ThO2 in Pca21, #29 by ML-r2SCAN => conduction-band effective mass 2.5 m0
SnP4O12 in Pbcn, #60 by ML-r2SCAN => conduction-band effective mass 0.7 m0
Fr3Rb2PtSb2 in R-3m, #166 by ML-r²SCAN+rVV10 => conduction-band effective mass 0.4 m0
Al6Te2Se4S3 in Imm2, #44 by ML-r²SCAN+rVV10 => conduction-band effective mass 0.4 m0